Estimated by a model fitted to DFT

formula  functional  remark  work of separation W_sep [J/m^2]
Cu (100)/RuTe2 (110) interface  ML-r2SCAN+rVV10  this method failed a lab check: work of separation  2.01
RuP2 (001)/LiNbO2 (0001) interface  ML-r2SCAN+rVV10  -  1.04
Ir (001) on top of OsB2 (210) (ruthenium diboride type)  ML-r2SCAN+rVV10  this method has passed no lab check, and failed one on pairs that react  4.37
WTe2 (001)/NbTe4 (111) interface  ML-r2SCAN+rVV10  -  0.24
TiSi2 (001) (Cmcm)/Li2CN2 (100) interface  ML-r2SCAN+rVV10  this method failed a lab check: work of separation  0.44
Fm-3m Ag(111) on R-3 MnTiO3(10-14)  ML-r2SCAN+rVV10  this method failed a lab check: work of separation  0.82
BaAg5 (11-21)/Bi2Ru2O7 (100) interface  ML-r2SCAN+rVV10  -  1.94
CoGa (110)/BaSnO3 (100) interface  ML-r2SCAN+rVV10  this method failed a lab check: work of separation  1.81
Pm-3m VIr3(111) on R-3m CaCN2(01-12)  ML-r2SCAN+rVV10  this method failed a lab check: work of separation  1
TiN (100)/SiO2 (001) (I-42d) interface  ML-r2SCAN+rVV10  this method failed a lab check: work of separation  1.55
Pnma Ir3Si4(100) on Pm-3m KMgF3(100)  ML-r2SCAN+rVV10  this method failed a lab check: work of separation  0.48
NbP (001)/ScPt3 (100) interface  ML-r2SCAN+rVV10  -  4.83
Cu (110)/CoSn2 (110) interface  ML-r2SCAN+rVV10  -  2.3
V3B2 (201)/LaS (100) interface  ML-r2SCAN+rVV10  -  2.05
Sr (10-11)/MoC (10-10) interface  ML-r2SCAN+rVV10  -  2.59
Xe (110)/AgInSe2 (110) interface  ML-r2SCAN+rVV10  -  0.22
I4/mcm CuAl2(211) on Fm-3m La(111)  ML-r2SCAN+rVV10  -  2.62
R-3m RbTmS2(10-14) on P-31m BaSb2O6(11-20)  ML-r2SCAN+rVV10  -  0.87
WP2 (010)/ZrRu (111) interface  ML-r2SCAN+rVV10  -  3.54
Cu (111) on top of Ta2Si (112) (CuAl2 type)  ML-r2SCAN+rVV10  this method has passed no lab check, and failed one on pairs that react  3.53
LaSe (100)/RuO2 (110) interface  ML-r2SCAN+rVV10  -  3.44
Si3Ge (112) [diamond structure (110)]/cubic PbTiO3 (110) interface  ML-r2SCAN+rVV10  -  2.16
Ni3N (0001)/ScPt3 (110) interface  ML-r2SCAN+rVV10  -  4.15
Au(111) on SiC(10−10) (4H structure)  ML-r2SCAN+rVV10  this method failed its lab check  2.53